Estimated by a model fitted to DFT

ML-HSE run on θ-Al2O3, migration of the selenium interstitial, q = +2 finished: migration barrier = 0.63 eV